crystal & symmetry & functional & integrated molar absorption coefficient of the strongest IR band [km/mol] \\
\hline
BeNi4O5 & P-3 & ML-r²SCAN+U and HSE06 & 2103 \\